Machine-learning estimates, not calculations

| formula | functional | work of separation [J/m²] |
|---|---|---|
| Cmcm YSi(010) on P6/mmm YCu5(11-21) | ML-predicted r²SCAN+rVV10 | 2.14 |